Surrogate-model predictions

ML-predicted r2SCAN+rVV10 run on Os(10-11) [P6_3/mmc] on Ni(111) [Fm-3m] finished: ideal work of separation = 5.47 J/m²
ML-predicted r2SCAN+rVV10 run on Ti3AlN(100) [Pm-3m] on Cr3C2(101) [Pnma] finished: ideal work of separation = 4.09 J/m²